tetragonal Mg4V (space group #87) by ML-r2SCAN => electron-phonon resistivity at 300 K 28.1 μΩ cm
tetragonal SrMgBi2 (space group #139) by ML-PBEsol with spin–orbit coupling => electron-phonon resistivity at 300 K 38.8 μΩ cm
β′-NbRu by ML-PBEsol with spin–orbit coupling => electron-phonon resistivity at 300 K 32.1 μΩ cm
hexagonal Mg3VTa9Si5 (space group #189) by ML-r2SCAN => electron-phonon resistivity at 300 K 92 μΩ cm
tetragonal Sc4GeS2 (space group #141) by ML-PBEsol with spin–orbit coupling => electron-phonon resistivity at 300 K 70 μΩ cm
orthorhombic BaNi2Al (space group #59) by ML-r2SCAN => electron-phonon resistivity at 300 K 20.3 μΩ cm
orthorhombic In6Rh17 (space group #47) by ML-PBEsol => electron-phonon resistivity at 300 K 38.7 μΩ cm
Sc6Cu7Al16 (space group Fm-3m) by ML-r2SCAN => electron-phonon resistivity at 300 K 36.2 μΩ cm
MoIr (space group Pm-3m) by ML-PBEsol with spin–orbit coupling => electron-phonon resistivity at 300 K 11.0 μΩ cm
orthorhombic NiSi3 (space group #63) by ML-PBEsol => electron-phonon resistivity at 300 K 12.8 μΩ cm
orthorhombic YCrSi (space group #62) by ML-PBEsol => electron-phonon resistivity at 300 K 124 μΩ cm
orthorhombic ScTeS (space group #63) by ML-PBEsol with spin–orbit coupling => electron-phonon resistivity at 300 K 30.7 μΩ cm
tetragonal MnAu (space group #123) by ML-PBEsol => electron-phonon resistivity at 300 K 10.6 μΩ cm
orthorhombic Tb2Ni2Pb (space group #60) by ML-r2SCAN => electron-phonon resistivity at 300 K 37.8 μΩ cm
cubic LiIr2As (space group #225) by ML-r2SCAN => electron-phonon resistivity at 300 K 22.0 μΩ cm
monoclinic ScHf5N5 (space group #12) by ML-r2SCAN => electron-phonon resistivity at 300 K 33.0 μΩ cm
orthorhombic Ti2C (space group #62) by ML-r2SCAN => electron-phonon resistivity at 300 K 46.3 μΩ cm
trigonal Ti5Be4Si2 (space group #164) by ML-r2SCAN => electron-phonon resistivity at 300 K 42.3 μΩ cm
Ca3La3Ni2Ge13 (space group P3) by ML-r2SCAN => electron-phonon resistivity at 300 K 93 μΩ cm
tetragonal MgTiNb12Mo10 (space group #139) by ML-PBEsol => electron-phonon resistivity at 300 K 24.8 μΩ cm
hexagonal KCu3Au2 (space group #191) by ML-PBEsol => electron-phonon resistivity at 300 K 7.2 μΩ cm
triclinic Mg3Cu21Ni7As (space group #1) by ML-PBEsol with spin–orbit coupling => electron-phonon resistivity at 300 K 11.2 μΩ cm
tetragonal Mg2Mn6Al6B4Ru5 (space group #129) by ML-PBEsol => electron-phonon resistivity at 300 K 72 μΩ cm
cubic CoNiBe2 (space group #225) by ML-PBEsol => electron-phonon resistivity at 300 K 3.61 μΩ cm
Ac3O4 (space group I-43d) by ML-r2SCAN => electron-phonon resistivity at 300 K 145 μΩ cm
tetragonal Ni5Ag4 (space group #139) by ML-PBEsol => electron-phonon resistivity at 300 K 4.39 μΩ cm
CeSe4Pt8 (space group I4/mmm) by ML-r2SCAN => electron-phonon resistivity at 300 K 68 μΩ cm
trigonal Ba5MnSi5SnMo3 (space group #156) by ML-PBEsol with spin–orbit coupling => electron-phonon resistivity at 300 K 124 μΩ cm
cubic LaCrSi (space group #198) by ML-PBEsol with spin–orbit coupling => electron-phonon resistivity at 300 K 164 μΩ cm
La2Ir2Sn (space group P4/mbm) by ML-PBEsol => electron-phonon resistivity at 300 K 98 μΩ cm
cubic YCr (space group #221) by ML-PBEsol with spin–orbit coupling => electron-phonon resistivity at 300 K 57 μΩ cm
DyCrMoAs4Pt4 (space group Pmc21) by ML-r2SCAN => electron-phonon resistivity at 300 K 115 μΩ cm